Values estimated by a neural network for known or invented materials (not simulated directly):

Calculations on PdPb2 on AlP(110) with ML-r2SCAN yield an interface energy of 0.90 J/m².

Calculations on Ba on AlGaSb2(001) with ML-r2SCAN yield an interface energy of -2.48 J/m².